Learned estimates of DFT results (not first-principles results)

ML-r2SCAN+rVV10 run on P-6m2 TaN(10-10) on P21 HfZrO4(001) [ferroelectric hafnia (100)] (remark: this method failed a lab check) finished: interfacial work of separation = 1.90 J/m^2
ML-r2SCAN+rVV10 run on cubic KMgF3 (100)/rhombohedral MoS2 (0001) interface (remark: this method failed a lab check) finished: interfacial work of separation = 0.37 J/m^2
ML-r2SCAN+rVV10 run on Cmcm CaTi2O4(001) on I4/mmm TiAl3(001) (remark: this method failed a lab check) finished: interfacial work of separation = 2.27 J/m^2
ML-r2SCAN+rVV10 run on cubic AgBr (100)/double perovskite Ca3WO6 (001) interface (remark: this method failed a lab check) finished: interfacial work of separation = 1.02 J/m^2